Note: every value here is a machine-learned estimate of the named method's result; none was calculated or measured. Some random noise has been added.

The predicted segregation energy (final minus initial energy as the dopant leaves the semiconductor interior for the best interface site) for the Co_i defect placed at the amorphous HfSiO4-on-Si(001) interface (remark: an idealized interface; a learned potential made the glass), using estimated r2SCAN, is -0.5 eV.
What does estimated HSE06 give for the pair binding energy (energy of the isolated neutral defects minus that of the neutral pair) of substitutional Ga paired with Ca on the Si sublattice at nearest-neighbour distance in Si (Fd-3m)? 0.52 eV.
Property: best-site segregation energy (interface minus semiconductor interior); system: H at an interstitial site at the interface between CoSi2 and Ge(110) (remark: an idealized interface); estimated r2SCAN value: about -1.4 eV.
With exchange and correlation described by estimated HSE06, the incremental interstitial binding energy for a complex of one vacancy and two S on adjoining lattice sites in Ge (Fd-3m) after capturing an extra Cu atom between lattice sites (remark: all defects neutral) is 2.80 eV.
The entry for V(110) on paratellurite-type TeO2(101) with B at a dose of 1.3e15 cm^-2 trapped beneath the film (remark: not checked against measurements) records the estimated r2SCAN film-substrate work of separation (including relaxation, with the impurity remaining on the surface where it is more stable) as 3.00 J/m².
For the pair binding energy of Be occupying one Ti site and the Mo_i defect on neighbouring sites in TiO2 (I41/amd) (remark: all defects neutral), estimated HSE06 yields 4.8 eV.
The estimated r2SCAN dopant segregation energy (positive if the dopant prefers the semiconductor interior to every interface site) for the Zn/Si(111) heterointerface hosting Ge on the Si sublattice (remark: an idealized interface) is -0.22 eV.
Evaluating the defect-pair binding energy for the first-neighbour pair formed by an extra W atom between lattice sites and Sb on the Ge sublattice in quartz-type GeO2 (remark: all defects neutral) with estimated HSE06 gives about 1.47 eV.
In the estimated r2SCAN description of a single N interstitial at the plane of contact between Sr (fcc) and Si(111) (remark: an idealized interface), the segregation energy per dopant atom is -2.0 eV.
The pairwise binding energy for the Al_La substitutional defect with Cl occupying one O site as its nearest neighbour in La2O3 (remark: all defects neutral), according to estimated HSE06, is 0.29 eV.
With estimated r2SCAN, the segregation energy (best interface site versus semiconductor bulk, negative values favour pile-up) for the H_i defect at the TiSi (FeB type)/Ge(110) interface (remark: an idealized interface) is -1.3 eV.
The value we adopt for the estimated r2SCAN+rVV10 interfacial work of separation (both surfaces relaxed, impurity retained by the one that binds it more strongly) of YOF(0001) (rhombohedral oxyfluoride structure) coated with Bi(0001), with 2.7e14 F atoms per square centimetre at the boundary (remark: this method failed a lab check: a work of adhesion's change between two substrates) is 0.5 J/m2.
For the Cr_i defect paired with a single B atom replacing Ti at nearest-neighbour distance in rutile TiO2, the neutral-pair binding energy (positive when the pair is more stable than its separate neutral parts) expected from estimated HSE06 is 4.47 eV.
Property: pair dissociation energy (energy needed to split the neutral pair into isolated neutral defects); system: a single Pt interstitial in the first coordination shell of Ta on the Ge sublattice in SiGe, ordered as zinc blende (the real alloy is random); estimated HSE06 value: about 2.5 eV.
[estimated r2SCAN] The segregation energy (negative when the best interface site is more stable than a site inside the semiconductor) for B on a host lattice site at an interface site in the CaSi/Ge(110) stack (remark: an idealized interface) is about 0.2 eV.
